Neural-network predictions for possibly hypothetical materials (not calculations).

| crystal | symmetry | system | method | k_L (no isotope scattering) [W m-1 K-1] |
|---|---|---|---|---|
| NiPuCaO₄ | Imma | evaluated at temperature T = 300 K | ML-r²SCAN+U | 8.4 |